Gd₆B₂Pd₆Pb₃O₂₇ in P1 was studied in ML-DFT-r2SCAN, where its hole mass equals 3 m_e.

Ge₂F₅ in P1̄ was studied in ML-r2SCAN+rVV10, where its hole mass equals 3.0 m_e.

RbTlHfSe₃ in P2₁/m was studied in ML-r2SCAN+rVV10, where its hole mass equals 0.7 m_e.

TiV₄PtO₁₄ in Cm was studied in ML-DFT-r2SCAN, where its hole mass equals 4 m_e.

Within ML-r2SCAN+rVV10, Na5CePS4Br6 in Pna21 is found to have a hole mass of 8 m_e.

Cs₇MgTaSb₁₀ in Pm was studied in ML-r2SCAN+rVV10, where its hole mass equals 2.1 m_e.

Within ML-r2SCAN+rVV10, SrCaTiO₄ in P4/nmm is found to have a hole mass of 2.4 m_e.

RbGa3Te5 in P21/c was studied in ML-r2SCAN+rVV10, where its hole mass equals 1.0 m_e.

MgCdH₁₄C₁₀Br₄N₄ in P1 was studied in ML-r2SCAN+rVV10, where its hole mass equals 3.2 m_e.

Ba₂ZnOF₈ in Cc was studied in ML-r2SCAN+U, where its hole mass equals 14 m_e.

CaInO(AsO₄) in P1̄ was studied in ML-r2SCAN+U, where its hole mass equals 4 m_e.

CrGeNbO₆ in P4₂nm was studied in ML-r2SCAN+U, where its hole mass equals 7 m_e.

Sm₂LuMn₂AsO₉ in Pmmm was studied in ML-r2SCAN+U, where its hole mass equals 2.8 m_e.

Na₅MgPaGe₂Se₈ in P1̄ was studied in ML-r2SCAN+rVV10, where its hole mass equals 1.5 m_e.

GeSbS2Cl in P21/m was studied in ML-r2SCAN+rVV10, where its hole mass equals 0.7 m_e.

RbInH₂ in Pmma was studied in ML-DFT-r2SCAN, where its hole mass equals 0.5 m_e.

Rb₂UWSb₂O₁₂ in Pmc2₁ was studied in ML-DFT-r2SCAN, where its hole mass equals 3 m_e.

Within ML-DFT-r2SCAN, MgTi₃SnO₈ in P4₂2₁2 is found to have a hole mass of 3.2 m_e.

Within ML-DFT-r2SCAN, GdNbSiN4 in C2/c is found to have a hole mass of 1.3 m_e.

Ti₃Zn₂Ni₂Ge₃O₁₆ in P2₁ was studied in ML-r2SCAN+U+rVV10, where its hole mass equals 7 m_e.

Within ML-r2SCAN+rVV10, K₅BrCl₄ in I4/m is found to have a hole mass of 4 m_e.

MgCdSn₂Sb₄ in Imm2 was studied in ML-r2SCAN+rVV10, where its hole mass equals 0.31 m_e.

RbAg₂PSe₄ in I4̄2m was studied in ML-r2SCAN+rVV10, where its hole mass equals 0.5 m_e.

Within ML-DFT-r2SCAN, BaSrBiSbO₆ in F4̄3m is found to have a hole mass of 0.7 m_e.

Within ML-r2SCAN+rVV10, B18H14N4 in P-1 is found to have a hole mass of 7 m_e.

TbY₂TaNO₉ in P1̄ was studied in ML-DFT-r2SCAN, where its hole mass equals 10 m_e.

LaCr2As2Ir2O10 in I41/a was studied in ML-DFT-r2SCAN, where its hole mass equals 7 m_e.

Within ML-r2SCAN+rVV10, Ag₂FBr in I4̄2d is found to have a hole mass of 1.9 m_e.

Ga₅Ag₃Te₃Se₅S₃ in Cc was studied in ML-r2SCAN+rVV10, without spin-orbit coupling, averaged at 300 K, over all directions, where its mean hole mass equals 1.2 mₑ.

Zn2WO4 in P4122 was studied in ML-r2SCAN+U, where its hole mass equals 3 m_e.

Ag2ZnSnO3S in Amm2 was studied in ML-HSE06 + SOC, where its hole mass equals 1.2 m_e.

disilicon trioxide (Si₂O₃) in R3̄c was studied in ML-DFT-r2SCAN, where its hole mass equals 1.0 m_e.